ML-r2SCAN gives CuNiSe₂O₈ (Pccn, orthorhombic) an optical permittivity ε_opt of 3.89. ML-PBEsol+U gives MgTiO₃ (magnesium titanium oxide) (R3̄, rhombohedral) an optical permittivity ε_opt of 4.63.